Task: estimate the ML-r²SCAN+rVV10 result for Cs7MoC32 (I4mm).
Answer: incompressibility 60 GPa